Estimated by a model fitted to DFT

[ML-estimated HSE06] monoclinic hafnium(IV) oxide, Ta-Ti pair (Ta(Hf)–Ti(Hf)) (remark: shallow levels aren't counted): (0/-1) CTL above the VBM = 4.78 eV
[surrogate HSE06] alpha-quartz silicon(IV) oxide, H-K pair (Hᵢ–Kᵢ) (remark: shallow levels aren't counted): (0/-2) CTL above the VBM = 7.69 eV
[surrogate HSE06] alpha-Al2O3 (R-3c), Lu on Al's site next to a vacancy of O (remark: shallow levels aren't counted): (0/-1) CTL above the VBM = 6.89 eV
[estimated HSE06] 4H-carborundum, defect pair of a vanadium-on-Si substitution and a vanadium-on-Si substitution (remark: shallow levels aren't counted): (-1/-2) CTL above the VBM = 2.59 eV
[ML-estimated HSE06] Si (elemental silicon), defect pair of Pt on a lattice site and the vanadium interstitial (remark: shallow levels aren't counted): (0/-1) CTL above the VBM = 0.9 eV
[ML-estimated HSE06] HfZrO4 (Pc), Al on Hf's site next to interstitial Li, an ordered alloy (remark: shallow levels aren't counted): (0/-1) CTL above the VBM = 5.51 eV
[ML-predicted HSE06] InGaZnO4 (P2/m), Ca on Ga's site next to P on Ga's site, an ordered alloy (remark: shallow levels aren't counted): (+2/+1) CTL above the VBM = 0.02 eV
[estimated HSE06] hexagonal boron nitride, B-Li pair (B(N)–Li(B)) (remark: shallow levels aren't counted): (+2/+1) CTL above the VBM = 1.44 eV
[ML-predicted HSE06] hafnon (hafnium(IV) silicate), Be-N pair (Be(Hf)–N(O)) (remark: shallow levels aren't counted): (+2/+1) CTL above the VBM = 1.72 eV
[ML-predicted HSE06] C (carbon) (Fd-3m, no. 227), Re-K pair (Re(C)–Kᵢ) (remark: shallow levels aren't counted): (+1/0) CTL above the VBM = 3.64 eV